Machine-learning estimates, not calculations

formula; theory; remark; result
α-Al(111) on an α-W(110) substrate; ML-predicted r2SCAN+rVV10; -; ideal work of separation (W_sep) 4.2 J m⁻²
Ir(111) on MoB(110) (α-MoB structure); ML-predicted r2SCAN+rVV10; this method has passed no lab check, and failed one on pairs that react; separation work 4.6 J m⁻²